Neural-network predictions (not simulated directly)

When KNa(OH)2 (P21/m) is calculated with ML-r2SCAN+SOC, the valence spin splitting is 0.00 meV.
We ran ML-r²SCAN on Hf2TcTa (R-3) and found that its density is 14.2 g/cm³.
When Fm-3m PbTe(100) on I-42d CuInSe2(101) is calculated with ML-r2SCAN+rVV10, the interface dipole is -0.67 eV.
We ran ML-r2SCAN+rVV10 on Sr4MnAgZn2 (P-6m2) and found that its reflectance (dip in reflectance) is 50.7 %.
When Sr2CaMoO6 (I-4m2) is calculated with ML-r2SCAN+SOC, the valence spin splitting coefficient α is 0.0642 eV Å.
We ran ML-r²SCAN on Zr2CCo (R-3m) and found that its isochoric specific heat at 298 K is 0.335 J/(g K).
When SrIn5Ba2 (Immm) is calculated with ML-r²SCAN, the plasmonic quality −ε1/ε2 at 633 nm is 0.13.
We ran ML-r²SCAN on OY2Ag3 (P4/mmm) and found that its volume is 19.2 Å³ per atom.
We ran ML-r²SCAN on Cu4Si3GeAu2 (P4/mbm) and found that its reflectance (650 nm) is 69.1 %.
We ran ML-r²SCAN on Ca3ZnO4 (Cmmm) and found that its hole polaron mass is 6.6 m_e.
When HgMn5Te8 (F-43m) is calculated with ML-r2SCAN+rVV10, the bulk over shear modulus is 4.48.
We ran ML-r2SCAN+rVV10 on Te8Hg7TcSe8O8 (R3m) and found that its density is 7.11 g/cm³.